Neural-network predictions for materials that may not exist.

Ir3Sn9Mg2HfLa2 in P4/mmm; ML-DFT-r2SCAN; highest plasma frequency 3.41 eV
Ce2NiBaN4 in Cmcm; ML-DFT-r2SCAN; highest plasma frequency 1.35 eV
PdSc6As2S3 in F222; ML-DFT-r2SCAN; highest plasma frequency 2.52 eV
W2NiTiLa in P4/nmm; ML-DFT-r2SCAN; highest plasma frequency 4.11 eV
GaIn4La in Pmmm; ML-DFT-r2SCAN; highest plasma frequency 5.91 eV
RhNiGe2 in P21/m; ML-DFT-r2SCAN; highest plasma frequency 4.82 eV
InAu5Zr6 in Immm; ML-DFT-r2SCAN; highest plasma frequency 4.52 eV
PtTiSrGe2 in I-4m2; ML-DFT-r2SCAN; highest plasma frequency 2.37 eV
LaYMn2Se4 in P4mm; ML-DFT-r2SCAN; highest plasma frequency 2.30 eV
Hf2Zn3Al in Pmm2; ML-DFT-r2SCAN; highest plasma frequency 5.09 eV
InCaGe in C2/m; ML-DFT-r2SCAN; highest plasma frequency 3.79 eV
BSbTe2 in Pmc21; ML-r2SCAN+rVV10; highest plasma frequency 1.36 eV
LaBeSi2Pd16C in Cm; ML-DFT-r2SCAN; highest plasma frequency 3.27 eV
In4Ca7La3 in C2/m; ML-DFT-r2SCAN; highest plasma frequency 1.41 eV
La4Hf2NbZn3CuSn in Pm; ML-DFT-r2SCAN; highest plasma frequency 2.41 eV
Sc2Ru2Bi3 in C2/m; ML-DFT-r2SCAN; highest plasma frequency 3.11 eV
MnCa7Ba14Si14B3 in P4/nmm; ML-DFT-r2SCAN; highest plasma frequency 1.21 eV
HfMnSi4 in Amm2; ML-DFT-r2SCAN; highest plasma frequency 3.30 eV
Cu5Zn6Al6Hf7 in P1; ML-DFT-r2SCAN; highest plasma frequency 2.82 eV
Sr6Bi3P6Au14 in Pmmn; ML-DFT-r2SCAN; highest plasma frequency 3.77 eV
PtInNbTc in Pmmm; ML-DFT-r2SCAN; highest plasma frequency 5.52 eV
Rh3Ir3Zr5Mg2Hf5 in P1; ML-DFT-r2SCAN; highest plasma frequency 2.74 eV
Lu4N3 in I4/mmm; ML-DFT-r2SCAN; highest plasma frequency 3.96 eV
Ga2InRh2 in I4/mmm; ML-DFT-r2SCAN; highest plasma frequency 5.98 eV
InPd2Sr5 in I4/mcm; ML-DFT-r2SCAN; highest plasma frequency 2.01 eV
PtPd2Ta2 in P4/mbm; ML-DFT-r2SCAN; highest plasma frequency 5.33 eV
Re8MgCa7B32 in Cmmm; ML-DFT-r2SCAN; highest plasma frequency 2.83 eV
Mg5RhAg4 in P4/mmm; ML-DFT-r2SCAN; highest plasma frequency 6.89 eV
Mg8IrFe2 in C2/m; ML-DFT-r2SCAN; highest plasma frequency 3.20 eV
CaMg2Ni2Ga2 in R-3m; ML-DFT-r2SCAN; highest plasma frequency 5.77 eV
Zn3Fe4Ni10Ag6Pd19 in P-6m2; ML-DFT-r2SCAN; highest plasma frequency 5.00 eV
AuY4Te2S in P2/m; ML-r2SCAN+rVV10; highest plasma frequency 3.00 eV